Estimated by a model fitted to DFT

Within estimated r2SCAN+rVV10, P2/c InNbO4(010) on Fdd2 PtF4(010) is found to have a work of separation per unit area of 1.2 J m-2.
a cubic VN(100)/cubic SrTl(100) junction was studied in estimated r2SCAN+rVV10, where its work of separation per unit area equals 1.4 J m-2.
a trigonal La2O2Se(01-11)/cubic Na2Se(111) junction was studied in estimated r2SCAN+rVV10, where its work of separation per unit area equals 0.4 J m-2.
Within estimated r2SCAN+rVV10, a hexagonal NiAs(10-10)/cubic Ag3PO4(110) junction (remark: this method failed a lab check: work of separation) is found to have a work of separation per unit area of 1.2 J m-2.
a monoclinic TiO(20-1)/tetragonal ZnSnP2(110) junction was studied in estimated r2SCAN+rVV10 (remark: this method failed a lab check: work of separation), where its work of separation per unit area equals 1.9 J m-2.
a tetragonal FePt(101)/hexagonal InN(0001)A junction was studied in estimated r2SCAN+rVV10 (remark: this method failed a lab check: work of separation), where its work of separation per unit area equals 2.6 J m-2.
Within estimated r2SCAN+rVV10, a bcc Nb(110)/tetragonal Sr4As2O(101) junction (remark: this method failed a lab check: work of separation) is found to have a work of separation per unit area of 1.6 J m-2.
a C49 ZrSi2(001)/cubic Ni3Ge(100) junction was studied in estimated r2SCAN+rVV10, where its work of separation per unit area equals 4.8 J m-2.
a kesterite Cu2ZnSnS4(001)/orthorhombic Rh2O3(100) junction was studied in estimated r2SCAN+rVV10, where its work of separation per unit area equals 2 J m-2.
Within estimated r2SCAN+rVV10, P63/mmc MgMoN2(0001) on Fm-3m Li2Te(110) is found to have a work of separation per unit area of 1 J m-2.
Within estimated r2SCAN+rVV10, a cubic V3Sb(100)/CrB-type NiB(111) junction is found to have a work of separation per unit area of 3.6 J m-2.
Within estimated r2SCAN+rVV10, CoAl(110) on Bi2O3(010) (bismite structure) (remark: this method failed a lab check: a work of adhesion's change between two substrates) is found to have an interface separation energy of 1.2 J m-2.
Within estimated r2SCAN+rVV10, Fm-3m Ag(111) on Pm-3m LuPd(100) is found to have a work of separation per unit area of 2.6 J m-2.
a film of Tl(0001) on orthorhombic perovskite-type LaScO3(100) was studied in estimated r2SCAN+rVV10 (remark: this method failed a lab check: a work of adhesion's change between two substrates), where its interface separation energy equals 0.6 J m-2.
I4/mmm TiH2(112) on Fm-3m MnO(100) was studied in estimated r2SCAN+rVV10 (remark: this method failed a lab check: work of separation), where its work of separation per unit area equals 1.8 J m-2.
a MoSi2-type TaNi2(001)/tetragonal HfH2(101) junction was studied in estimated r2SCAN+rVV10, where its work of separation per unit area equals 3.3 J m-2.
a hexagonal Be(0001)/wurtz-stannite Cu2ZnSiS4(010) junction was studied in estimated r2SCAN+rVV10 (remark: this method failed a lab check: work of separation), where its work of separation per unit area equals 0.8 J m-2.
Within estimated r2SCAN+rVV10, a fluorite CaF2(111)/tetragonal MnF2(100) junction is found to have a work of separation per unit area of 0.7 J m-2.
Within estimated r2SCAN+rVV10, a c-BN(100)/trigonal HfS2(0001) junction is found to have a work of separation per unit area of 0.4 J m-2.
Within estimated r2SCAN+rVV10, a trigonal ZrTe2(0001)/fcc Ni(100) junction is found to have a work of separation per unit area of 1.6 J m-2.
a bcc W(111)/rhombohedral TlBiTe2(0001) junction was studied in estimated r2SCAN+rVV10 (remark: this method failed a lab check: work of separation), where its work of separation per unit area equals 1.5 J m-2.
Within estimated r2SCAN+rVV10, a cubic ZnS(100)/tetragonal CaMoO4(001) junction is found to have a work of separation per unit area of 0.8 J m-2.
an orthorhombic ZrGe2(001)/GaSe(0001) (P6_3/mmc) junction was studied in estimated r2SCAN+rVV10 (remark: this method failed a lab check: work of separation), where its work of separation per unit area equals 0.4 J m-2.
Within estimated r2SCAN+rVV10, a fcc Pb(111)/cubic AuZn(100) junction is found to have a work of separation per unit area of 1.7 J m-2.
Within estimated r2SCAN+rVV10, an orthorhombic Pd3Te2(010)/hexagonal Ta2AlC(0001) junction is found to have a work of separation per unit area of 3.5 J m-2.
a cubic InSb(110)/rhombohedral RbNdO2(10-14) junction was studied in estimated r2SCAN+rVV10, where its work of separation per unit area equals 0.5 J m-2.
Within estimated r2SCAN+rVV10, an orthorhombic Mo2C(111)/trigonal SiTe2(01-11) junction is found to have a work of separation per unit area of 3 J m-2.
a fcc Al(110)/B2 YAg(100) junction was studied in estimated r2SCAN+rVV10, where its work of separation per unit area equals 2.5 J m-2.
Within estimated r2SCAN+rVV10, a rhombohedral Bi2Te2S(0001)/orthorhombic ZnSiN2(010) junction is found to have a work of separation per unit area of 0.4 J m-2.
a cubic ScAuSn(110)/orthorhombic Ag2SO4(011) junction was studied in estimated r2SCAN+rVV10, where its work of separation per unit area equals 1.7 J m-2.
RuAl(110) on VSi2(11−21) (C40 structure) was studied in estimated r2SCAN+rVV10 (remark: this method has passed no lab check, and failed one on pairs that react), where its interface separation energy equals 4 J m-2.
Within estimated r2SCAN+rVV10, a cubic InSb(110)/tetragonal CuInS2(110) junction is found to have a work of separation per unit area of 0.6 J m-2.